Q: What does ML-r²SCAN give for the (001) Ag2 Fe11 In3 S2 surface (I4/mmm, no. 139)?
A: The surface energy per unit area is 0.38 J m⁻².

Q: What does ML-GGA-PBEsol give for the (210) surface of Al4Ge3 (P-4m2)?
A: The surface energy per unit area is 0.91 J m⁻².

Task: estimate the ML-r²SCAN result for the (010) O6 Pb1 Se1 W1 surface (P2₁2₁2, no. 18).
Answer: surface energy per unit area 0.31 J m⁻²

Q: What does ML-r²SCAN give for the (120) surface of Zn2MgTiSe4 (Pmn21)?
A: The surface energy per unit area is 0.42 J m⁻².

Task: estimate the ML-r²SCAN+rVV10 result for the (10-10) surface of RaO (P63/mmc).
Answer: surface energy per unit area 0.59 J m⁻²

Q: What does ML-r²SCAN+rVV10 give for the (001) Mg7 Ni22 Se4 surface (Amm2, no. 38)?
A: The surface energy per unit area is 0.28 J m⁻².

Q: What does ML-r²SCAN give for the (0001) Ca2 Mg1 Ni16 surface (R3m, no. 160)?
A: The surface energy per unit area is 1.73 J m⁻².

Q: What does ML-r²SCAN give for the (112) Ac1 La1 O10 Tc2 surface (P4̄m2, no. 115)?
A: The surface energy per unit area is 0.33 J m⁻².

Task: estimate the ML-r²SCAN result for the (011̄2) Be1 P2 Zr1 surface (P3m1, no. 156).
Answer: surface energy per unit area 0.79 J m⁻²

Q: What does ML-r²SCAN give for the (101̄2) Nb1 Os4 Y1 surface (P6₃mc, no. 186)?
A: The surface energy per unit area is 2.61 J m⁻².

Task: estimate the ML-r²SCAN+rVV10 result for the (101) Al2 As4 Ba3 surface (Pnma, no. 62).
Answer: surface energy per unit area 0.68 J m⁻²

Task: estimate the ML-r²SCAN+rVV10 result for the (101̄) Al1 Bi1 H6 surface (P1̄, no. 2).
Answer: surface energy per unit area 0.22 J m⁻²

Task: estimate the ML-r²SCAN+rVV10 result for the (112̄0) As1 Cd1 In1 S1 surface (R3m, no. 160).
Answer: surface energy per unit area 0.60 J m⁻²

Task: estimate the ML-r²SCAN result for the (102) Ni3 Os1 Si4 surface (Pmma, no. 51).
Answer: surface energy per unit area 1.92 J m⁻²

Q: What does ML-r²SCAN+rVV10 give for the (100) Ge1 Pt1 Sr1 surface (P2₁3, no. 198)?
A: The surface energy per unit area is 1.22 J m⁻².

Task: estimate the ML-r²SCAN result for the (211) Al8 Be7 Fe1 N24 Si8 surface (P1, no. 1).
Answer: surface energy per unit area 2.29 J m⁻²